Estimates, from a fitted model

# ML-estimated fundamental gap [eV]; ML-estimated bulk modulus B [GPa]
YDyO3, 5.6, 150
Zn6O5Cl2, 3.6, 77
SrLi$_2$Ta$_2$Te$_7$, 0.40, 32
P2Te3, 1.0, 28
Ca$_5$Cr$_3$B$_4$O$_{15}$Cl, 3.3, 120
Sr$_4$HfN$_4$, 1.7, 79
LuSi$_3$Bi$_7$O$_{18}$, 3.6, 80
Sn3P2S8, 2.4, 20